Machine-learning estimates, not calculations

At the estimated r2SCAN level, Ni migration by the interstitial mechanism in C in Fd-3m (diamond-cubic, charge +1) shows an activation energy for migration of 0.41 eV.

According to ML-predicted HSE06, the interstitial Mn atom with charge +1 in YOF in R-3m (rhombohedral) has a diffusion barrier of 1.95 eV.